Approximate values: calculated results with some random noise added.

Within the approximate HSE06 approximation, the pairing energy (neutral defects, positive means attraction) for Ba on Hf's site next to N on O's site in monoclinic HfO2 (P21/c) (remark: Ba_Hf–N_O(0) has rearranged away from the named sites; the host may rearrange around Ba_Hf–N_O(0); the host may rearrange around Ba_Hf(0)) takes the value 2.38 eV.
Our approximate HSE06 estimate of the pairing energy (neutral defects, positive means attraction) for a Be–vacancy defect pair (Be_Ga–v_Sb) in zinc blende GaSb (F-43m) (remark: v_Sb can rearrange into a lower defect) is 0.71 eV.
We consider a Ge–W defect pair (Ge_In–W_In) in bixbyite In2O3 (Ia-3), for which the approximate HSE06 pairing energy (neutral defects, positive means attraction) is -0.2 eV.
For a system consisting of a C–Sc defect pair (C_N–Sc_Ga) in hexagonal GaN, the approximate HSE06 pairing energy (neutral defects, positive means attraction) is 0.01 eV.
Checked the approximate HSE06 pairing energy (neutral defects, positive means attraction) for a B–Hf defect pair (B_Si–Hf_Si) in quartz (O2Si) (P3221) and got -0.2 eV.
The pairing energy (neutral defects, positive means attraction) obtained with approximate HSE06 for an Al–Sc defect pair (Al_Ga–Sc_Ga) in hexagonal GaN is -0.5 eV.
For the pairing energy (neutral defects, positive means attraction) for a F–vacancy defect pair (F_O–v_Si) in alpha-quartz O2Si (P3221) (remark: the host may rearrange around F_O(0)), the approximate HSE06 value is about 5.74 eV.
For a C–C defect pair (C_Si–C_Si) in beta-N4Si3, the approximate HSE06 pairing energy (neutral defects, positive means attraction) is about 0.43 eV.
The short answer is that the approximate HSE06 pairing energy (neutral defects, positive means attraction) for an Ag–Li defect pair (Ag_Zn–Li_i) in wurtzite OZn is 2.23 eV.
Using approximate HSE06, we find that the pairing energy (neutral defects, positive means attraction) for a Be–Sn defect pair (Be_Ga–Sn_Ga) in zinc blende AsGa (F-43m) is 1.34 eV.
Question: For a Be–In defect pair (Be_Ga–In_Ga) in β-Ga2O3, what is the pairing energy (neutral defects, positive means attraction) in approximate HSE06? Answer: about -0.20 eV.
The approximate HSE06 functional places the pairing energy (neutral defects, positive means attraction) for a La–Mg defect pair (La_Zr–Mg_Hf) in monoclinic HfO4Zr (Pc, an ordered alloy) (remark: the host may rearrange around La_Zr–Mg_Hf(0); the host may rearrange around Mg_Hf(0)) at about 1.1 eV.
At the approximate HSE06 level, the pairing energy (neutral defects, positive means attraction) for O on As's site next to a vacancy of As in zinc-blende AlAs (F-43m) (remark: the host may rearrange around O_As–v_As(0); O_As–v_As can rearrange into a lower defect) is about 1.33 eV.
For a Zn–Zr defect pair (Zn_Ga–Zr_Ga) in monoclinic Ga2O3, the approximate HSE06 pairing energy (neutral defects, positive means attraction) is 3.42 eV.
What does approximate HSE06 give for the pairing energy (neutral defects, positive means attraction) of an O–vacancy defect pair (O_P–v_P) in ZB InP (remark: the host may rearrange around O_P–v_P(0))? about 0.65 eV.
For the pairing energy (neutral defects, positive means attraction) of a Ge–Ge defect pair (Ge_Ga–Ge_Ga) in monoclinic Ga2O3, approximate HSE06 yields about -0.59 eV.
